Compound	Method	Remark	Formation energy per atom (E_form) [eV atom⁻¹]
a-Zr0.68Ba0.24Si0.08O0.826N0.623	ML-r2SCAN+rVV10	a learned potential made the glass	-2.63
a-(La2O3)0.29(TeO2)0.374(TiO2)0.335	ML-r2SCAN+rVV10	a learned potential made the glass	-2.88
a-(ZrO2)0.59(La2O3)0.093(SiO2)0.186(TiO2)0.131	ML-r2SCAN+rVV10	a learned potential made the glass	-3.54
amorphous Ti44Co31Ba10Nb15	ML-r²SCAN	a learned potential made the glass	0.06
a-Si74C13N13 (at.%, ρ = 2.169 g/cm³)	ML-r2SCAN+rVV10	a learned potential made the glass	0.12
a-Hf0.63Ba0.29Si0.08O1.352N0.239	ML-r2SCAN+rVV10	a learned potential made the glass	-3.24
a-(GeO2)0.6(TiO2)0.4	ML-r2SCAN+rVV10	a learned potential made the glass	-2.33
amorphous Al40Zr35Si20La5 oxide	ML-r2SCAN+rVV10	a learned potential made the glass	-3.35